Surrogate-model predictions

diamond cubic Si in Fd-3m, Pt on Si's site next to interstitial Co by ML-predicted DFT-HSE06 (remark: shallow levels aren't counted) → (+1/0) thermodynamic transition level above the valence band edge 0.48 eV
m-HfO2, Be_i-Co_i by ML-DFT-HSE06 (remark: shallow levels aren't counted) → (+1/0) thermodynamic transition level above the valence band edge 4.26 eV
HfZrO4 in Pc, F_i-O_i, an ordered alloy by estimated DFT-HSE06 (remark: shallow levels aren't counted) → (+1/-1) thermodynamic transition level above the valence band edge 1.3 eV
wurtzite AlN in P63mc, Zr on Al's site next to interstitial Cl by ML-predicted DFT-HSE06 (remark: shallow levels aren't counted) → (+2/+1) thermodynamic transition level above the valence band edge 2.36 eV
hexagonal BN, v_B-K_i by surrogate DFT-HSE06 (remark: shallow levels aren't counted) → (+1/0) thermodynamic transition level above the valence band edge 0.17 eV
corundum (Al2O3), tin at the aluminum position adjacent to a vanadium interstitial defect by ML-estimated DFT-HSE06 (remark: shallow levels aren't counted) → (+4/+3) thermodynamic transition level above the valence band edge 1.77 eV
wurtzite GaN in P6_3mc, Sc_Ga-W_Ga by ML-estimated DFT-HSE06 (remark: shallow levels aren't counted) → (+2/+1) thermodynamic transition level above the valence band edge 1.88 eV
wurtzite ZnO in P6_3mc, P_Zn-Cr_i by ML-DFT-HSE06 (remark: shallow levels aren't counted) → (+4/+3) thermodynamic transition level above the valence band edge 0.78 eV
anatase TiO2 in I4_1/amd, Al_Ti-Mo_Ti by ML-predicted DFT-HSE06 (remark: shallow levels aren't counted) → (+3/+2) thermodynamic transition level above the valence band edge 0.49 eV